Task: estimate the ML-r²SCAN shifted to the HSE06 gap with spin–orbit coupling result for C2H8BiSiNS4 (space group P2_1, #4).
Answer: birefringence (λ = 589 nm) 0.164

Task: estimate the ML-r2SCAN result for CeNiSiH2 (space group P6_3/mmc, #194).
Answer: net spin moment 0.001 μB/atom

Q: What does ML-r²SCAN+rVV10 give for NbSbTe4 (space group Imm2, #44)?
A: The ρ × λ (worst axis) is 196 ×10⁻¹⁶ Ω m².

Task: estimate the ML-r2SCAN result for Mg5In4Ga4BiSb4 (space group P4/mmm, #123).
Answer: ε2 at 1.5 eV excluding the intraband (Drude) term 37.1

Task: estimate the ML-r²SCAN+rVV10 result for monoclinic Y2Si2O7(110)/tetragonal ZrO2(001).
Answer: interface dipole potential step ΔV -0.93 eV

Task: estimate the ML-r²SCAN+rVV10 result for Ca2Sc4Mn4Pd5Pt5 (space group Cmc21).
Answer: E_coh with spin-orbit coupling 5.04 eV/atom

Q: What does ML-r²SCAN+rVV10 give for fcc Ni(111)/MAX-phase Ti2AlN(0001)?
A: The interfacial contact potential is 0.11 eV.

Q: What does ML-r2SCAN give for LiZr2Sc8TaN6 (space group P4/mmm)?
A: The estimated band gap with SOC is 0.00 eV.

Q: What does ML-r2SCAN give for NbO(SbO4) (space group P4/n, #85)?
A: The energy separation between the two lowest conduction bands is 0.42 eV.

Q: What does ML-r2SCAN give for Au3TeS3Br (space group R3m)?
A: The widest phononic band gap is 83 cm-1.

Q: What does ML-r2SCAN give for NbIr6Sn (space group P4/mmm, #123)?
A: The C11 is 510 GPa.

Task: estimate the ML-r²SCAN+rVV10 result for rock-salt MgO(100)/orthorhombic RuP2(101).
Answer: minimum distance across the interface d_min 2.43 angstrom